Estimates, from a fitted model

# ML-estimated lattice parameter a [Å]; ML-estimated coefficient of linear thermal expansion [10⁻⁶ K⁻¹]; ML-estimated atomic volume [Å³]; ML-estimated Debye characteristic temperature [K]
Co3.7Ni0.3SiY (P6/mmm) 5.213 11.5 13.7 421
N<sub>5</sub>Co<sub>4</sub>Ni (Pm-3m, #221) 4.577 8.7 9.6 462
Fe<sub>2</sub>BiAs<sub>2</sub> (I4/mmm, #139) 4.324 17.5 17.7 240
CaTlAs3S6 (P31c) 9.05 18.1 25 204
Ca<sub>2</sub>Mg<sub>17</sub> (P6<sub>3</sub>/mmc, #194) 7.98 22.4 25 388
BaPr<sub>0.05</sub>La<sub>0.95</sub>Mg<sub>2</sub>O<sub>5.91</sub> (Pm-3m, #221) 4.741 12.5 13.1 449
NdRu4Sn6 (I-42m, No. 121) 7.20 10.1 20 281
BaMn<sub>1.7</sub>Fe<sub>0.3</sub>As<sub>2</sub> (I4/mmm, #139) 4.184 15.6 23 256
Ni0.97Co0.03Sb0.77As0.18Bi0.05S (P213) 6.76 12.4 17.1 311
YFe0.1Mn1.9Ge2 (I4/mmm) 4.074 15.3 17.4 344
Ni<sub>0.05</sub>Au<sub>0.95</sub> (Fm-3m, #225) 6.41 15.1 16.7 168
Sr<sub>3</sub>Zn<sub>5</sub>In<sub>2</sub>O<sub>11</sub> (F-43m, #216) 9.34 10.6 13.2 382
LiIn4GaS8 (F-43m) 9.52 12.5 22 273
NiAg<sub>5</sub>Te<sub>8</sub> (P-42c, #112) 7.74 18.2 26 152
B6HfO18Sr7 (R-3) 11.15 13.8 13.2 396
Ti4.816Nb0.2Si2.824Al0.16 (P63/mcm) 7.68 10.3 15.6 557
Li0.766Au0.257In0.858Sn0.15Te1.969 (I-42d) 7.55 13.6 31 171
KGa<sub>3</sub>Se<sub>2</sub>O<sub>6</sub>F<sub>6</sub> (P6<sub>3</sub>mc, #186) 7.19 20.2 14.0 320
Sr<sub>5</sub>Gd<sub>8</sub>Zn<sub>4</sub>O<sub>21</sub> (I4/m, #87) 8.26 12.6 13.9 384
Ba<sub>7.5</sub>Ca<sub>0.5</sub>Cu<sub>5.06</sub>Si<sub>7.46</sub>Ge<sub>32.76</sub>Sn<sub>0.6</sub> (Pm-3n, #223) 11.13 13.4 22 276
Ni<sub>0.98</sub>Co<sub>0.02</sub>Sb<sub>0.84</sub>As<sub>0.15</sub>Bi<sub>0.01</sub>S (P2<sub>1</sub>3, #198) 6.59 12.5 17.1 315
LaOs<sub>4</sub>Bi<sub>11.75</sub>P<sub>0.25</sub> (Im-3, #204) 10.05 12.5 26 168
LaCo<sub>4</sub>P<sub>9</sub>Sn<sub>1.5</sub>Si<sub>1.5</sub> (Im-3, #204) 8.23 9.3 15.6 505
Ti<sub>0.27</sub>Nb<sub>0.73</sub>S<sub>2</sub> (P-3m1, #164) 3.633 13.5 19.1 315
Rb2PbO2 (I4/mmm) 8.47 23.8 25 163
ScAu<sub>3</sub>S<sub>2</sub> (P-3m1, #164) 4.127 12.2 19.9 165
Li<sub>6</sub>FeBr<sub>8</sub> (Fm-3m, #225) 9.41 34.3 22 228
Ce5PdPb3 (P63/mcm) 10.29 15.8 30 152
Zr2CoN (P63/mmc) 3.428 7.8 14.7 432
Pb3O (P-31m) 5.332 21.2 25 122
Ca<sub>3</sub>Ag<sub>2</sub>Ge<sub>2</sub>S<sub>8</sub> (I-43d, #220) 8.85 13.3 22 278
Ce<sub>3</sub>TlC (Pm-3m, #221) 4.912 9.6 27 203